hexagonal Ba3SnPt5 (No. 189) | ML-r2SCAN | hyperbolic bandwidth: 0.000 eV
orthorhombic Ni3Ti2O7 (No. 36), at 300 K | ML-r2SCAN | anharmonic phonon linewidth as a percentage of phonon frequency (weighted by heat capacity): 2.81
monoclinic Sr2GeO4 (No. 14), (010) surface plane, from the bulk band edges | ML-HSE06 | E_vac − E_CBM: 0.27 eV
Mg2TiWN4 (I-4m2) | ML-r²SCAN+rVV10 | atomic volume: 9.55 Å³/atom
orthorhombic Li2Rh2PuS6 (No. 36) | ML-r2SCAN | Eg (r2SCAN, no SOC): 0.59 eV
hexagonal Sr3W2O9 (No. 194) | ML-r2SCAN | basal-plane hole effective mass: 1.78 m_e
triclinic BaInAgSeS2 (No. 1) | ML-r²SCAN+rVV10 shifted to the HSE06 gap | 589 nm refractive index: 2.63
rhombohedral Pb4As3 (No. 166) | ML-r²SCAN+rVV10 | C13: 30 GPa